Estimates, from a fitted model

Table. ML-estimated formation enthalpy [eV/atom].
Ag1 Dy1 O2: -2.50
Ba1 K1 O2: -2.09
Ni5 P1: -0.30
Au2 Y1: -0.81
Tl3CoBr5: -0.83
MgSb4 (P63/mmc): -0.17
Ag1 Br1 O5 Ti1: -1.18
Mo2 Os2 Pr1 Te4: -0.46
B1 Ge3 V5: -0.49
Co1 N6 Sr2 Zn6: -0.43
V2Sb (P4/nmm): -0.22
SrPdO3: -1.67
As3 Ta5: -0.50
PrOF (R-3m): -4.15
Ge2 Mo2 O1: -0.65
CeSe0.2Te1.65: -1.59
Eu1 O4 Ta1: -3.44
Mg1 P1: -0.68
monoclinic Br4 Cr1 Cs1 (No. 15): -1.41
F3 K1 Tl2: -2.08
KBrCl2 (R-3m): -1.19
Cd2 Eu1: -0.37
B2 Ba3 O6: -3.08
O6 Ti1 W2: -2.43